ML-r²SCAN predicts that Sc4CaO6 in No. 63 has an unscreened Drude plasma frequency ħω_p of 2.9 eV.